Estimated by a model fitted to DFT

When Si-vacancy-assisted migration of Si-site O in 4H-SiC (charge state +1) is calculated with estimated r2SCAN, the migration barrier is 7.06 eV.